Values estimated by a neural network for materials that may not exist

- monolayer TiS3 on Pd(100): ML-r2SCAN+rVV10 with HSE06 band edges (remark: this method failed a lab check) electron barrier 0.3 eV
- 1L GaTe/In (001): ML-r2SCAN+rVV10 with HSE06 band edges (remark: this method failed a lab check) electron barrier 0.5 eV
- 1L WS₂/Sb (01-12): ML-r2SCAN+rVV10 with HSE06 band edges (remark: this method failed a lab check) electron barrier 0.5 eV
- monolayer SnSe on Pt(111): ML-r2SCAN+rVV10 with HSE06 band edges (remark: this method failed a lab check) electron barrier 0.9 eV
- 1L MoSi₂N₄/NbN (100): ML-r2SCAN+rVV10 with HSE06 band edges (remark: this method failed a lab check) electron barrier -0.2 eV
- 1L PbI₂/Re (0001): ML-r2SCAN+rVV10 with HSE06 band edges (remark: this method failed a lab check) electron barrier -0.1 eV
- monolayer Bi2Te3 on IrO2(110): ML-r2SCAN+rVV10 with HSE06 band edges (remark: this method failed a lab check) electron barrier -0.3 eV
- 1L MoSe₂/PdBi₂: ML-r2SCAN+rVV10 with HSE06 band edges (remark: this method failed a lab check) electron barrier 0.4 eV
- 1L PbI₂/Cr (110): ML-r2SCAN+rVV10 with HSE06 band edges (remark: this method failed a lab check) electron barrier 1.0 eV
- 1L BiOBr/NiSi₂ (110): ML-r2SCAN+rVV10 with HSE06 band edges (remark: this method failed a lab check) electron barrier -0.2 eV
- 1L Bi₂Te₃/Cr (110): ML-r2SCAN+rVV10 with HSE06 band edges (remark: this method failed a lab check) electron barrier -0.7 eV
- 1L α-In₂Se₃ (tetrahedral In down)/Re (0001): ML-r2SCAN+rVV10 with HSE06 band edges (remark: this method failed a lab check) electron barrier 0.1 eV
- 1L ZrSe₃/ZrSiS: ML-r2SCAN+rVV10 with HSE06 band edges (remark: this method failed a lab check) electron barrier 0.4 eV
- monolayer MoSe2 on VTe2: ML-r2SCAN+rVV10 with HSE06 band edges (remark: this method failed a lab check) electron barrier 1.0 eV
- 1L PbI₂/PdTe₂: ML-r2SCAN+rVV10 with HSE06 band edges (remark: this method failed a lab check) electron barrier 0.5 eV
- monolayer PtSe2 on AuIn2(111): ML-r2SCAN+rVV10 with HSE06 band edges (remark: this method failed a lab check) electron barrier 0.8 eV
- monolayer GaS on Ti(0001): ML-r2SCAN+rVV10 with HSE06 band edges (remark: this method failed a lab check) electron barrier 1.7 eV
- 1L GaTe/TaC (100): ML-r2SCAN+rVV10 with HSE06 band edges (remark: this method failed a lab check) electron barrier 0.3 eV
- 1L ZrS₃/graphite: ML-r2SCAN+rVV10 with HSE06 band edges (remark: this method failed a lab check) electron barrier 0.2 eV
- 1L SnO/Re (0001): ML-r2SCAN+rVV10 with HSE06 band edges (remark: this method failed a lab check) electron barrier 1.6 eV
- monolayer HfS2 on Zr(0001): ML-r2SCAN+rVV10 with HSE06 band edges (remark: this method failed a lab check) electron barrier 0.5 eV
- 1L WSi₂N₄/Ru (10-10): ML-r2SCAN+rVV10 with HSE06 band edges (remark: this method failed a lab check) electron barrier 0.6 eV
- 1L PbI₂/1T-TaSe₂: ML-r2SCAN+rVV10 with HSE06 band edges (remark: this method failed a lab check) electron barrier 0.7 eV
- 1L SnSe₂/Y (10-10): ML-r2SCAN+rVV10 with HSE06 band edges (remark: this method failed a lab check) electron barrier 0.2 eV